Estimates, from a fitted model

Columns: ML-estimated Debye temperature [kelvins]; ML-estimated volume per atom [Å^3]; ML-estimated highest optical phonon frequency [wavenumbers]
TbAs2Au: 225, 20, 195
RhYGe3: 300, 18.5, 278
Bi2Mg: 135, 30, 175
Ni3ZnO: 335, 10.8, 458
FeRb2S2: 193, 29, 360
NiYAsO (P4/nmm): 307, 15.4, 490
MnNiZnO4: 503, 10.1, 659
Zr0.4Hf0.6N0.935: 470, 11.8, 524
LaTlSe2: 171, 31, 150
BiZn2O4: 336, 12.9, 636
Hf0.9Zr0.1N0.97O0.01: 444, 11.6, 547
NiPb4: 133, 25, 147
Pt4AlSm (F-43m): 267, 17.1, 315
Zn5Cr6CuS15: 353, 17.9, 398
PtBiS: 201, 21, 286
Co7Mn6Lu4: 305, 15.2, 282
F: 157, 15.2, 1108
Zn3Hf7P8: 360, 17.5, 383
Zr2Ga2O7: 603, 11.2, 841
Tl2S3: 142, 26, 386
FBr: 144, 22, 485
Ni2GaY: 313, 16.2, 250
NaAu4Pd2: 208, 17.5, 212
YRe2GeC: 303, 15.8, 652
Co2Eu3N5: 362, 13.6, 639
Co0.92P0.08: 425, 11.2, 342
Sn2Be2InAs5: 313, 23, 535
HfRe1.8Mo0.2: 291, 17.0, 278
ZnTaSe2: 221, 19.8, 275
Al1.18Cu0.82: 446, 14.8, 347
TeSnCu2: 202, 20, 176
Ag2GeMgS4: 247, 22, 409